Q: What does ML-r²SCAN+rVV10 with HSE06 band edges give for CuAlTe2(001)/Ca3WO6(010)?
A: The valence band step from Ca3WO6 to CuAlTe2 is 3.21 eV.

Q: What does ML-r²SCAN+rVV10 give for the (111) Na2SnSe2S surface (No. 36)?
A: The E_vac − E_VBM is 5.32 eV.

Q: What does ML-r²SCAN+rVV10 give for the LaRh2(100)/MnTe(10-10) interface (remark: this method failed a lab check)?
A: The separation work is 2.01 J m-2.

Q: What does ML-r²SCAN with HSE06 band edges give for Nb3Se4 on AlN(10-10) (remark: this method failed a lab check)?
A: The n-type Schottky barrier is 2.73 eV.

Q: What does ML-DFT-r2SCAN give for an isolated W impurity in Pd?
A: The heat of solution ΔH_sol from the pure element is -0.84 eV.

Task: estimate the ML-DFT-HSE06 result for Cs5Na2Sb2Rh6F35 (No. 123).
Answer: estimated E_g 2.94 eV

Task: estimate the ML-DFT-r2SCAN result for Na3Mg3Hf7TaN14 (No. 146).
Answer: B_0 183 GPa

Task: estimate the ML model of a dielectric-dependent hybrid + spin-orbit coupling result for the junction between LaScO3 and SrSnO3, (001) orientation, at the in-plane lattice constant of SrTiO3 (remark: this method failed a lab check).
Answer: valence band step from SrSnO3 to LaScO3 0.83 eV

Q: What does ML-HSE06 + spin-orbit coupling give for the junction between MgS1−xSex (x = 0.625) and In0.3125Al0.6875As0.875Sb0.125, (110) orientation, at the in-plane lattice constant of InAs0.125P0.875 (remark: this method failed a lab check)?
A: The valence band step from In0.3125Al0.6875As0.875Sb0.125 to MgS0.375Se0.625 is -1.97 eV.

Task: estimate the ML-r²SCAN+rVV10 with HSE06 band edges result for the In(110)/NaH(100) interface (remark: this method failed a lab check).
Answer: n-type Schottky barrier 2.44 eV

Q: What does ML-r²SCAN+U give for a neutral O vacancy in Na2Mn2O3 (R-3m) (O-rich)?
A: The formation energy is 5.40 eV.

Task: estimate the ML-DFT-HSE06 result for a substitutional bromine impurity at the selenium site (Br_Se) in La4N2Se3 (No. 15) (remark: further charges may be stable).
Answer: transition level ε(0/1-) measured from the VBM 2.78 eV